ML estimates for real and hypothetical materials

ML-r2SCAN+rVV10 run on Cs4I3F (R-3m) finished: predicted band-gap energy = 4.35 eV
ML-r2SCAN+rVV10 run on SrCaN (P3m1) finished: ωp = 2.86 eV
ML-HSE run on Cu23SnO24 (P-1) finished: predicted band-gap energy = 2.16 eV
ML-r2SCAN+rVV10 with HSE06 band edges run on Pm-3m TaIr3(111) on Cmc21 Si2N2O(110) (remark: this method failed a lab check) finished: ΦBn = 4.06 eV
ML-r2SCAN+rVV10 run on C5H6AgN3O2 (Fdd2) finished: bulk elastic modulus = 24.2 GPa
ML-HSE run on Sr3CaSi2 (Ibam), (010) surface, from the bulk band edges finished: ionization potential = 2.40 eV
ML-HSE run on VSe2H2 (P-1), point defect Vac(H) (remark: further charges may be stable) finished: (0/+) donor level above the valence band = 0.39 eV
ML-r²SCAN run on In2SnTe (P4/mmm) finished: rigidity modulus = 15.7 GPa